# Estimates from a network trained on simulations for real and hypothetical materials

With an ML model of the study of a defect (r2SCAN, against HSE06's band edges), we obtain for Si on Al's site in AlN (F-43m) (remark: further charges may be stable) an energy of formation of the defect with the Fermi energy at the gap centre, in the growth limit that favours it of -1.01 eV.
Calculations on Va_Be in Ca2BeN2 (I4/mmm, no. 139) (growth conditions most conducive to defect formation) with ML-r2SCAN with HSE06 band edges (remark: further charges may be stable) yield a formation energy for EF in the middle of the band gap of 1.87 eV.
With ML-r2SCAN+rVV10 with HSE06 band edges, we obtain for Br_Se in CuAlP2Se6 (R3, no. 146) (growth conditions most conducive to defect formation) (remark: further charges may be stable) a formation energy for EF in the middle of the band gap of 1.36 eV.
With ML-r2SCAN with HSE06 band edges, we obtain for Va_Nb in Fr3LaNb2O8 (P-3m1, no. 164) (growth conditions most conducive to defect formation) (remark: further charges may be stable) a formation energy for EF in the middle of the band gap of 3.78 eV.
With ML-r2SCAN with HSE06 band edges, we obtain for H_Ag in AgPH2Se4 (P1, no. 1) (growth conditions most conducive to defect formation) (remark: further charges may be stable) a formation energy for EF in the middle of the band gap of 0.63 eV.
Calculations on H_i in ordered AgGaTe1.5Se0.5 (C2, no. 5) (growth conditions most conducive to defect formation) with ML-r2SCAN+rVV10 with HSE06 band edges (remark: further charges may be stable) yield a formation energy for EF in the middle of the band gap of 1.76 eV.
With ML-r2SCAN with HSE06 band edges, we obtain for N_Sb in BiCu2SbS4 (Pmc2_1, no. 26) (growth conditions most conducive to defect formation) (remark: further charges may be stable) a formation energy for EF in the middle of the band gap of 3.02 eV.
Calculations on S on P's site in MgBeMn2P4 (I-4) with an ML model of the study of a defect (r2SCAN, against HSE06's band edges) (remark: further charges may be stable) yield an energy of formation of the defect with the Fermi energy at the gap centre, in the growth limit that favours it of 1.18 eV.
Calculations on Va_S in Li2HgSnSe3S (Cm, no. 8) (growth conditions most conducive to defect formation) with ML-r2SCAN with HSE06 band edges (remark: further charges may be stable) yield a formation energy for EF in the middle of the band gap of 1.24 eV.
With ML-r2SCAN+rVV10 with HSE06 band edges, we obtain for Ga_In in GaInS3 (Pnma, no. 62) (growth conditions most conducive to defect formation) (remark: further charges may be stable) a formation energy for EF in the middle of the band gap of 0.35 eV.
With ML-r2SCAN+rVV10 with HSE06 band edges, we obtain for N_Se in PbSe2 (lead diselenide) (Pa-3, no. 205) (growth conditions most conducive to defect formation) (remark: further charges may be stable) a formation energy for EF in the middle of the band gap of 2.07 eV.
Calculations on O vacancy in Ac(SeO4)Cl (C2/m) (in the growth that favours it most) with ML-r2SCAN with HSE06 band edges (remark: further charges may be stable) yield a formation energy for EF in the middle of the band gap of 0.83 eV.
Calculations on interstitial Li in Hf2N2S (P-3m1) (in the growth that favours it most) with ML-r2SCAN with HSE06 band edges (remark: further charges may be stable) yield a formation energy for EF in the middle of the band gap of 0.62 eV.
With an ML model of the study of a defect (r2SCAN+rVV10, against HSE06's band edges, with one trapped carrier's self-interaction removed), we obtain for Bi_S in Cd2ZnS3 (Cc, no. 9) (remark: further charges may be stable) an energy of formation of the defect with the Fermi energy at the gap centre, in the growth limit that favours it of 1.85 eV.
With an ML model of the study of a defect (r2SCAN, against HSE06's band edges, with one trapped carrier's self-interaction removed), we obtain for Cu_i in Ba2SnO4 (dibarium stannate) (I4/mmm, no. 139) (remark: further charges may be stable) an energy of formation of the defect with the Fermi energy at the gap centre, in the growth limit that favours it of 2.24 eV.
Calculations on Na_Ca in ordered CaMgGe0.5Si0.5 (P4mm, no. 99) (growth conditions most conducive to defect formation) with ML-r2SCAN with HSE06 band edges (remark: further charges may be stable) yield a formation energy for EF in the middle of the band gap of 0.11 eV.
With ML-r2SCAN with HSE06 band edges, we obtain for F_O in Hf2N2O (Immm, no. 71) (growth conditions most conducive to defect formation) (remark: further charges may be stable) a formation energy for EF in the middle of the band gap of 0.09 eV.
With an ML model of the study of a defect (r2SCAN+rVV10, against HSE06's band edges), we obtain for Sn_As in As2Te2Se (R-3m, no. 166) (remark: further charges may be stable) an energy of formation of the defect with the Fermi energy at the gap centre, in the growth limit that favours it of 0.40 eV.
Calculations on O_S in ordered BeTe0.5S0.5 (I-42d, no. 122) (growth conditions most conducive to defect formation) with ML-r2SCAN with HSE06 band edges (remark: further charges may be stable) yield a formation energy for EF in the middle of the band gap of 1.91 eV.
Calculations on Va_N in NaBeN (I4_1/acd, no. 142) (growth conditions most conducive to defect formation) with ML-r2SCAN with HSE06 band edges (remark: further charges may be stable) yield a formation energy for EF in the middle of the band gap of 0.94 eV.
With ML-r2SCAN+rVV10 with HSE06 band edges, we obtain for Mn_Th in Li2CaThS4 (P2/m, no. 10) (growth conditions most conducive to defect formation) (remark: further charges may be stable) a formation energy for EF in the middle of the band gap of 0.49 eV.
With ML-r2SCAN+rVV10 with HSE06 band edges, we obtain for Ba vacancy in BaU2S5 (P21/c) (in the growth that favours it most) (remark: further charges may be stable) a formation energy for EF in the middle of the band gap of 0.88 eV.
With ML-r2SCAN with HSE06 band edges, we obtain for Te on P's site in MgP2 (P43212) (in the growth that favours it most) (remark: further charges may be stable) a formation energy for EF in the middle of the band gap of 1.54 eV.
Calculations on Ne_i in ordered Ba2NI0.5Br0.5 (R-3m, no. 166) (growth conditions most conducive to defect formation) with ML-r2SCAN with HSE06 band edges (remark: further charges may be stable) yield a formation energy for EF in the middle of the band gap of 0.84 eV.